Ge2Se5 (space group C2/m, monoclinic) by ML-rev-vdW-DF2 -> crystal density 4.75 g/cc
RaO3 (space group Aea2) by ML-r²SCAN+rVV10 -> cohesive energy 4.11 eV per atom
Ra2MgUS6 (space group P21/c) by ML-r²SCAN shifted to the HSE06 gap with spin–orbit coupling -> direct absorption onset at α = 1 μm⁻¹ 2.04 eV
BaAg2SiSe3S (space group Cm) by ML-HSE06 -> predicted Eg^SOC 1.42 eV
Ca2FeV3(PO4)6 (space group P1) by ML-r²SCAN+U -> predicted derivative of the smallest direct gap with respect to ln V -0.04 eV
Cd3MnTe4 (space group I-42m) by ML-r²SCAN+rVV10 and r²SCAN -> mean energy of the longitudinal polar phonons 21.1 meV
SrFe3NiIr5PdRh2 (space group R3m) by ML-r2SCAN -> imaginary part of the interband dielectric function at 0.5 eV 96
Mg5Pd4Al (space group P4/mmm) by ML-r2SCAN -> spectral reflectance R(λ) at 633 nm 73.6 %
NaSbF6 (sodium hexafluoroantimonate(V)) (space group P42/mcm, tetragonal) by ML-r²SCAN with spin–orbit coupling -> conduction-band spin splitting Δc 0.0 meV
La-Ni-Sn compound LaNiSn11 (space group C2/m, monoclinic) by ML-r2SCAN -> mean acoustic wave velocity 1.65 km/s
Ca3SnO (110) on a SnS2 (0001) substrate by ML-r²SCAN+rVV10 -> dipole potential step across the interface -3.21 eV
strontium cobalt boride (SrCo2B2) (space group Pmc21, orthorhombic) by ML-r2SCAN -> imaginary part of the interband dielectric function at 3 eV 9.4